Rough figures, taken from calculations and perturbed at random.

Within approximate HSE06, the E$_v$(Al$_{0.25}$Ga$_{0.75}$N) - E$_v$(GaN) for the interface between Al$_{0.25}$Ga$_{0.75}$N and the GaN(0001) substrate comes to about -0.32 eV.
For the E$_v$(Cs$_2$S$_3$) - E$_v$(CaGeN$_2$) for Cs$_2$S$_3$(010) (Cmc2$_1$) on a CaGeN$_2$(001) (I$\bar{4}$2d) substrate, the approximate r2SCAN+rVV10 with HSE06 band edges value is about -0.04 eV.
Estimated ΔE$_{seg}$ (Al$_{0.25}$Ga$_{0.75}$As bulk → interface) for N substituting for As at the Al$_{0.25}$Ga$_{0.75}$As/GaAs(001) heterointerface (1.56 × 10¹⁴ atoms per square centimeter) (approximate HSE06): 0.02 eV.
At the approximate r2SCAN level, the maximum saddle-point energy of jumps in which the solute moves for calcium-vacancy-assisted migration of calcium-site zinc in CaF$_2$ (calcium fluoride) (Fm$\bar{3}$m, fluorite-type, 2- charge state) is about 1.3 eV.
